Machine-learning estimates, not calculations

With ML-estimated HSE06, we obtain for Zr migration by the vacancy mechanism in SiC (F-43m) (3C, on C's site, paired with a vacancy of C, charge 0) an energy barrier for diffusion (excluding formation) of 5.68 eV.